A fitted model's guesses for materials that may not exist

ML-r2SCAN with hybrid band edges run on amorphous Hf0.9Al0.1O1.95 on InGaP2 (remark: a learned potential made the glass; this method failed a lab check) finished: conduction-edge offset (barrier for electrons) = 2.08 eV
ML-r2SCAN with hybrid band edges run on amorphous Sm0.9Al0.1O1.5 on 4H-SiC (remark: a learned potential made the glass; this method failed a lab check; 4f levels left out) finished: conduction-edge offset (barrier for electrons) = -0.08 eV
ML-r2SCAN with hybrid band edges run on Nb0.8Zn0.2O1.6N0.4 in contact with GaN (remark: a learned potential made the glass; this method failed a lab check) finished: conduction-edge offset (barrier for electrons) = 0.49 eV
ML-r2SCAN with hybrid band edges run on Y0.8Si0.2O1.16N0.29 in contact with GaP (remark: a learned potential made the glass; this method failed a lab check) finished: conduction-edge offset (barrier for electrons) = 1.28 eV
ML-r2SCAN with hybrid band edges run on Zr0.4Hf0.6O2 in contact with Ga2AsP (remark: a learned potential made the glass; this method failed a lab check) finished: conduction-edge offset (barrier for electrons) = 1.41 eV
ML-r2SCAN with hybrid band edges run on amorphous Zr0.9Nd0.1O1.95 on Si (remark: a learned potential made the glass; this method failed a lab check; 4f levels left out) finished: conduction-edge offset (barrier for electrons) = 1.20 eV
ML-r2SCAN with hybrid band edges run on amorphous Lu0.9Hf0.1O1.55 on GaN (remark: a learned potential made the glass; this method failed a lab check) finished: conduction-edge offset (barrier for electrons) = 1.38 eV
ML-r2SCAN with hybrid band edges run on amorphous Y0.6La0.4O1.5 on SiGe (remark: a learned potential made the glass; this method failed a lab check) finished: conduction-edge offset (barrier for electrons) = 2.07 eV